Estimates for ideal, clean interfaces

{"compound": "Pm-3m Ti3AlN(110) on P63/mmc CuScO2(11-22)", "method": "ML-predicted r²SCAN+rVV10", "remark": "this method failed a lab check: work of separation", "interfacial work of separation [J/m²]": 3.6}
{"compound": "hexagonal cobalt(10-10)/orthorhombic diniobium carbide (201) stack", "method": "ML-predicted r²SCAN+rVV10", "interfacial work of separation [J/m²]": 4}
{"compound": "orthorhombic indium(I) iodide (001)/trigonal hafnium disulfide (0001) stack", "method": "ML-predicted r²SCAN+rVV10", "interfacial work of separation [J/m²]": 0.3}
{"compound": "hexagonal Y5Ge3(0001)/hexagonal chromium aluminum carbide (0001) stack", "method": "ML-predicted r²SCAN+rVV10", "interfacial work of separation [J/m²]": 3.4}